# Surrogate-model predictions for real and hypothetical materials

Calculations on La3Mg2Nb3O14 [P-1] with ML-DFT-r2SCAN yield a compression modulus of 140 GPa.

With ML-DFT-PBEsol, we obtain for Mg2TiPd15 [F-43m] a compression modulus of 180 GPa.

With ML-r2SCAN+rVV10, we obtain for Rb6Al9In2As13 [R-3m] a compression modulus of 45 GPa.

Calculations on K3Li3Pt4O12 [R-3] with ML-DFT-r2SCAN yield a compression modulus of 72 GPa.

With ML-DFT-r2SCAN, we obtain for Nd6OsTe2 [P-62m] a compression modulus of 56 GPa.

With ML-r2SCAN+rVV10, we obtain for RbAgMoS4 [C2/m] a compression modulus of 19 GPa.

Calculations on FePt10B3 [Cmc21] with ML-DFT-r2SCAN yield a compression modulus of 234 GPa.

Calculations on Mn3ZnCuAgAu2 [P4/mmm] with ML-DFT-r2SCAN yield a compression modulus of 115 GPa.

With ML-DFT-r2SCAN, we obtain for NbV2In [P4/mmm] a compression modulus of 122 GPa.

Calculations on Al4Ga3Si2Ag18Au5 [P-3m1] with ML-DFT-r2SCAN yield a compression modulus of 105 GPa.

With ML-r2SCAN+rVV10, we obtain for U2Al16Re2O15 [R32] a compression modulus of 168 GPa.

Calculations on Ir3C4 [P3m1] with ML-DFT-r2SCAN yield a compression modulus of 335 GPa.

Calculations on Na2GdCl5 [Pnma] with ML-DFT-r2SCAN yield a compression modulus of 27 GPa.

Calculations on Ba2Ni3Pt3Se6S6 [P-1] with ML-r2SCAN+U+rVV10 yield a compression modulus of 51 GPa.

With ML-DFT-r2SCAN, we obtain for Ba3MgCuPdRh [I-4m2] a compression modulus of 30 GPa.

Calculations on Ba5Sn2O9 [C2/m] with ML-DFT-r2SCAN yield a compression modulus of 96 GPa.